We note that iron manganese oxide (Fe0.8556Mn0.0744O) has an ML-estimated polycrystalline Young's modulus of 150 gigapascals.

Summary
Ta0.02V0.98C0.88
ML-estimated Young's modulus E: 435 GPa